Ca1 Ni1 O6 Ti2(31-1) surface (C2/c, #15) by an ML model of the study of adsorption in HSE06+D4 (starting from r²SCAN's structures) => E_ads(H) from HSE06+D4 -0.04 eV
Ba2 La1 Pd1(102) surface (P4/nmm, #129) by ML-BEEF-vdW, on RPBE's structures => OH adsorption energy (BEEF-vdW) -2.24 eV